Approximate values from a learned model for known or invented materials:

AcCO<sub>3</sub>F [P-62m, No. 189] by ML-r2SCAN shifted to the HSE06 gap → refractive index at long wavelengths 1.7
MoCu<sub>4</sub>O<sub>5</sub> [I-4, No. 82] by ML-r2SCAN shifted to the HSE06 gap → refractive index at long wavelengths 2.7